Machine-learning estimates for real and hypothetical materials (not calculations)

- CeTl2CuSb4 (cerium thallium copper antimonide) (space group P-3m1): ML-r²SCAN+rVV10 reflectance (dip in reflectance) 49 %
- La2Zn5PtAu (space group R-3m): ML-r²SCAN+rVV10 reflectance (dip in reflectance) 51 %
- HfZr3Sb4 (hafnium zirconium antimonide) (space group R3): ML-r²SCAN+rVV10 reflectance (dip in reflectance) 42 %
- Mn-Cu compound MnCu5 (space group R-3c): ML-r2SCAN reflectance (dip in reflectance) 52 %
- RuNiAs2 (ruthenium nickel arsenide) (space group P-3m1): ML-r2SCAN reflectance (dip in reflectance) 41 %
- Sr-Ni-Ga compound Sr3NiGa3 (space group C2/m): ML-r2SCAN reflectance (dip in reflectance) 44 %
- Hf2AgSb3 (hafnium silver antimonide) (space group P-4m2): ML-r2SCAN reflectance (dip in reflectance) 41 %
- Nb-Fe-Co-Au compound NbFe7Co7Au (space group R3m): ML-r2SCAN reflectance (dip in reflectance) 54 %
- SrCuSn (space group P63/mmc): ML-r2SCAN reflectance (dip in reflectance) 34 %
- La-Fe-Ni-Ga compound LaFeNi4Ga2 (space group P4/mmm): ML-r2SCAN reflectance (dip in reflectance) 52 %
- Ag2SrGeTe4 (space group I222): ML-r²SCAN+rVV10 reflectance (dip in reflectance) 33 %
- Zr-V-Nb compound ZrV4Nb (space group P-3m1): ML-r2SCAN reflectance (dip in reflectance) 56 %
- Mg8Pt3Si (magnesium platinum silicide) (space group R-3m): ML-r²SCAN+rVV10 reflectance (dip in reflectance) 58 %
- Ti4Po6HBr6 (space group Cm): ML-r²SCAN+rVV10 reflectance (dip in reflectance) 30 %
- Na6CeHf2Ti8O18 (space group Cmmm): ML-r2SCAN reflectance (dip in reflectance) 13 %
- Ti6SbRh5 (space group Fm-3m): ML-r2SCAN reflectance (dip in reflectance) 44 %
- Lu2B2C3 (space group Pnnm): ML-r2SCAN reflectance (dip in reflectance) 30 %
- Nd2Ni4Ge3Si (space group P-4m2): ML-r2SCAN reflectance (dip in reflectance) 37 %
- Co6Ni8SnGeRh (space group P63/mmc): ML-r2SCAN reflectance (dip in reflectance) 58 %
- Hf-Co-Zn-In compound HfCoZnIn (space group F-43m): ML-r2SCAN reflectance (dip in reflectance) 46 %
- N4Pt2Ni (space group R-3m): ML-r2SCAN reflectance (dip in reflectance) 39 %
- Ni3PtIn4 (space group P4/mmm): ML-r2SCAN reflectance (dip in reflectance) 40 %
- BaPtAl2Si (space group I4mm): ML-r2SCAN reflectance (dip in reflectance) 46 %
- TbDy7Cu4Ge24 (terbium dysprosium copper germanide) (space group F-43m): ML-r2SCAN reflectance (dip in reflectance) 54 %